Machine-learning estimates, not calculations

| compound | method | remark | work of separation [J/m²] |
|---|---|---|---|
| tetragonal YSi₂(101)/Y₂BiO₂(001) stack | surrogate r2SCAN+rVV10 | - | 2.2 |
| P63/mmc Ru(10-10) on R-3 Mo3Te4(10-11) | surrogate r2SCAN+rVV10 | - | 2.2 |
| NiSi(001)/TaS₃(10-2) stack | surrogate r2SCAN+rVV10 | - | 1.2 |
| ZrRh₃(111)/In(110) stack | surrogate r2SCAN+rVV10 | - | 3 |
| Pd(111)/Pt₃Ge₂(001) stack | surrogate r2SCAN+rVV10 | - | 2.8 |
| P3121 BiPO4(10-10) on Cmcm CaSO4(100) | surrogate r2SCAN+rVV10 | - | 0.9 |
| Zr₅Si₃(10-11)/CuAu(110) stack | surrogate r2SCAN+rVV10 | - | 3.3 |
| YGe₃(010)/AcH₂(110) stack | surrogate r2SCAN+rVV10 | - | 1.7 |
| Cs(111)/Mg₄Nb₂O₉(0001) stack | surrogate r2SCAN+rVV10 | this method failed a lab check: work of separation | 0.7 |
| Fm-3m Ag(100) on F-43m CdS(110) | surrogate r2SCAN+rVV10 | this method failed a lab check: work of separation | 1 |
| P4/mbm Nb3Si2(100) on F-43m ZnSe(110) | surrogate r2SCAN+rVV10 | this method failed a lab check: work of separation | 1.9 |
| NbIr(101)/LaCu₂(0001) stack | surrogate r2SCAN+rVV10 | - | 3.3 |